Estimates, from a fitted model

# ML-estimated atomic volume [Å³]
KNa8Ga3P6: 23.0
Tb3B7Re: 11.93
SrGa2(P2O7)2: 11.97
Rb2PtC4N4Cl2: 21.2
Cu0.65Ga0.589Al0.031Ge0.385S2: 19.71
Ti0.95Cu0.05 [P6/mmm]: 17.22
BiF7O5Hg2Cl4: 17.72
Cs3Ta0.97V0.03O8: 18.92